- GeB4Se4 in I-4: ML-r2SCAN static dielectric constant κ 9.5
- NbHfLaO6 in P-31c: ML-r2SCAN static dielectric constant κ 28.5
- BeZn2SrO4 in I-42m: ML-r²SCAN+U and HSE06 static dielectric constant κ 10.8
- Sn4Cd3EuP8 in Cc: ML-HSEsol static dielectric constant κ 13.6
- Fe2MoO6 in R32: ML-r²SCAN+U and HSE06 static dielectric constant κ 18.1
- C3H4N4O in P21/c: ML-r²SCAN and r²SCAN+rVV10 static dielectric constant κ 4.25
- ScCrS3 in Pnc2: ML-r²SCAN+U and HSE06 static dielectric constant κ 16.5
- CuNa2P in Pnma: ML-HSEsol static dielectric constant κ 12.1
- ReB3O8 in P-1: ML-r²SCAN, with HSE06's ε∞ static dielectric constant κ 4.49
- In2SbTe5P6Se15 in P-1: ML-r²SCAN and r²SCAN+rVV10 static dielectric constant κ 14.3
- CdTi4As6O24 in P-1: ML-r²SCANh static dielectric constant κ 16.3
- Al8In3SbP12 in P1: ML-r2SCAN static dielectric constant κ 12.3
- AlMnBaF7 in P-1: ML-r²SCAN+U and HSE06 static dielectric constant κ 10.6
- In4Fe2O9 in P1: ML-r²SCANh static dielectric constant κ 14.7
- Sr3Ga3Ge2TaO14 in P321: ML-HSE06 static dielectric constant κ 14.4
- FeBe2SbO6 in R3: ML-r²SCAN+U and HSE06 static dielectric constant κ 13.1
- SnAl2Ca2O7 in P21: ML-r2SCAN static dielectric constant κ 11.9
- GaHTe in Cm: ML-r2SCAN static dielectric constant κ 9.0
- Rh6FeCu5O13 in P21: ML-r²SCAN+U and HSE06 static dielectric constant κ 11.2
- CaSiAs2S6 in P-1: ML-r²SCAN and r²SCAN+rVV10 static dielectric constant κ 10.0
- RbZn2(BO3)Br2 in R32: ML-r2SCAN static dielectric constant κ 4.85
- Cd8SrBaS10 in Imm2: ML-r²SCAN and r²SCAN+rVV10 static dielectric constant κ 10.7
- Ti3Si6S4O30 in P-1: ML-r2SCAN static dielectric constant κ 7.3
- InAlSc4Se3S6 in R3m: ML-r²SCAN and r²SCAN+rVV10 static dielectric constant κ 13.1